Estimates, from a fitted model

# ML-estimated energy gap [eV]; ML-estimated thermal conductivity [W/(m K)]
Cd2GaAgSe4 = 1.44, 1.24
CoC2(ON)2 = 3.86, 4.25
Eu3Cd8Si2S15 = 2.36, 1.14
Al0.4TePb0.6 = 0.88, 0.64
Rb0.2Zn0.8Sn1.8Ga0.2N3 = 1.73, 9.3
Ba2SeO (P6_3mc) = 3.23, 2.15
BaSc2Se4 = 1.74, 1.54
KCu2BO4 = 2.10, 3.75